Estimated by a model fitted to DFT

ML-HSE06 run on diamond cubic Si (Fd-3m), P on Si's site next to interstitial Cu finished: binding energy (positive if they attract) (P_Si(+1) + Cu_i(0) + e⁻ → P_Si–Cu_i(0)) = 0.45 eV
ML-predicted HSE06 run on monoclinic HfO2, I substituting for O next to the Ti-on-Hf substitution finished: reaction energy gain for I_O(+3) + Ti_Hf(0) → I_O–Ti_Hf(+3) = 1.11 eV
surrogate HSE06 run on wurtzite GaN, Sn at a site normally held by Ga and the K_i defect on neighbouring sites finished: binding energy when E_F lies at the conduction band's bottom = -0.23 eV
ML-predicted HSE06 run on rhombohedral LaAlO3 (R-3c), nearest-neighbor pair of an extra, interstitial Cu atom and Sr on the La site finished: binding energy (attraction positive) for Sr_La(-1) + Cu_i(+3) → Sr_La–Cu_i(+2) = 0.7 eV
ML-predicted HSE06 run on In0.5Ga0.5As, with In and Ga in alternate (001) planes (the real alloy is mostly random), S-on-As substitution and Ge at a site normally held by Ga on neighbouring sites finished: binding energy evaluated at mid-gap = -0.53 eV
ML-predicted HSE06 run on litharge-type SnO, Be_Sn-Hf_Sn complex finished: binding energy (positive if they attract) (Fermi level at mid-gap) = 0.15 eV
estimated HSE06 run on zinc-blende GaP, S replacing a P atom paired with Se substituting for P finished: association energy for S_P(+1) + Se_P(+1) + 2 e⁻ → S_P–Se_P(0) = -0.23 eV
ML-HSE06 run on bixbyite In2O3, single Ga atom replacing In adjacent to a single Sr atom replacing In finished: binding energy when E_F lies at mid-gap = 0.18 eV